{"formula": "SnZn5Y6(100) surface", "sg": "#71", "xc": "ML-DFT-r2SCAN", "vacuum work function [eV]": 3.65}
{"formula": "BaSrTeF", "sg": "P21/m", "xc": "ML-DFT-r2SCAN", "predicted VBM–CBM gap [eV]": 0.00}
{"formula": "copper manganese tin selenide (Cu2MnSnSe4)", "sg": "#121", "case": "copper vacancy (V(Cu))", "xc": "ML-DFT-HSE06", "remark": "further charges may be stable", "(0/−) defect level above the top of the valence band [eV]": 0.06}
{"formula": "Nb4P2S21", "sg": "#5", "xc": "ML-r2SCAN+rVV10", "formation energy from the elements [eV/atom]": -0.65}
{"formula": "amorphous (SiO2)0.76(ZnO)0.24", "xc": "ML-DFT-r2SCAN", "remark": "a learned potential made the glass", "static dielectric constant": 5.14}
{"formula": "Sr2RbAtO6", "sg": "#148", "xc": "ML-DFT-r2SCAN", "electron effective mass [mₑ]": 0.82}
{"formula": "Pb2V5Mg(113) surface", "sg": "#123", "xc": "ML-DFT-PBEsol", "surface energy σ [J/m²]": 1.39}
{"formula": "ML SnS2/Sb(0001) interface", "xc": "ML-r2SCAN+rVV10 with HSE06 band edges", "remark": "this method failed a lab check", "electron barrier height [eV]": 0.21}